Learned estimates of DFT results for possibly hypothetical materials.

Compound	Symmetry	System	Method	Remark	Result
GaCd2AgS4	I-42m	Ga_Cd, under the most favorable growth conditions for the defect	ML-r2SCAN with HSE06 band edges	further charges may be stable	E_form (EF at midgap) 0.00 eV
Cr2BaS4(201) surface	Pmmn	-	ML-DFT-r2SCAN	-	ionization potential 4.41 eV
osmium on an aluminum nitride (10-10) substrate	-	-	ML-r2SCAN with HSE06 band edges	this method failed a lab check	n-type Schottky barrier 3.11 eV
Ba3BiSb	P21/c	-	ML-r2SCAN+rVV10	-	me* 0.39 m0
Re4Co14V12Al35	P21	-	ML-DFT-r2SCAN	-	formation energy per atom -0.38 eV/atom
Ag0.5K0.5TaO3/barium titanate heterostructure (substrate: SrSn0.5Ti0.5O3(001))	-	-	an ML model of a dielectric-dependent hybrid + SOC	this method failed a lab check	Ec(BaTiO3) - Ec(K0.5Ag0.5TaO3) -0.25 eV
nickel monoaluminide (110)–Li-terminated lithium aluminate (101) (γ-LiAlO2 structure) interface	-	-	ML-r2SCAN+rVV10 with HSE06 band edges	-	n-type Schottky barrier 2.56 eV
F2TaO3	Pbca	-	ML-DFT-r2SCAN	-	predicted energy gap 3.05 eV
UTlCsSe3	Pbcn	-	ML-r2SCAN+rVV10	without LO-TO splitting	highest Γ-point phonon frequency 199 cm-1
MoSrO4(001) surface	I41/a	-	ML-DFT-r2SCAN	-	ionization potential 7.41 eV
GaPd2Ba5	C2/m	-	ML-DFT-PBEsol	-	formation energy per atom -0.35 eV/atom
Rh3MgSr3	Cmcm	-	ML-DFT-r2SCAN	-	plasma energy 2.71 eV